# Learned estimates of DFT results for materials that may not exist (not first-principles results)

Calculations on La5MgAl4 in P63/mmc with ML-DFT (r2SCAN) yield a crystal binding energy relative to isolated atoms of 3.89 eV per atom.